Surrogate-model predictions

4H-SiC, P occupying one Si site immediately neighbouring K at a site normally held by C / surrogate HSE06 (remark: shallow levels aren't counted) / 0/-1 level, VBM-referenced 1.71 eV
wurtzite ZnO (P63mc), complex of a vacancy on the Zn site and interstitial Li / ML-estimated HSE06 (remark: shallow levels aren't counted) / +1/0 thermodynamic level (from VBM) 0.08 eV